Approximate values from a learned model (not simulated directly):

When Mo solute in Ti at 450 K is calculated with ML-r2SCAN meta-GGA, the free energy of solute segregation to grain boundaries is -0.40 eV.